compound; space group; system; theory; remark; result
monoclinic Ba12TeAs6Se2; C2, monoclinic; at 300 K; ML-r2SCAN meta-GGA; -; κ_L (isotopically pure) 0.75 W/(m·K)
SiSn (Sn fraction 0.03125)–In0.5Al0.25Ga0.25P heterointerface on a (001) GaAs substrate; -; -; ML-HSE06+SOC; this method failed a lab check; CBM of In0.5Al0.25Ga0.25P relative to Si0.96875Sn0.03125 0.74 eV
largely disordered CaNb in contact with a-HfO2; -; -; ML-r2SCAN meta-GGA; "a learned potential made the glass; this method failed a lab check"; Φ_m,eff 3.31 eV
amorphous SiO2/HfO2 stack with an oxide layer whose cations are 75% sodium and 25% tellurium; -; -; ML-r2SCAN meta-GGA; "a learned potential made the glass; this method failed a lab check; the HfO2 is largely crystalline"; V_t shift -1.372 V
Rb3K3P2; P3m1; -; ML-r2SCAN meta-GGA; -; r2SCAN high-frequency relative permittivity 5.82
hexagonal Ta5Ge3Ir (10-10); P63/mcm, hexagonal; -; ML-r2SCAN meta-GGA; -; E_ads(S) from r2SCAN -2.97 eV
monoclinic IrPt3Pb4; P21/m, monoclinic; -; ML-r2SCAN meta-GGA; -; electron-phonon resistivity at 300 K 26.5 μΩ cm
hexagonal Mo3Zr16; P63/m, hexagonal; -; ML-r2SCAN meta-GGA; -; predicted electronic band gap 0.00 eV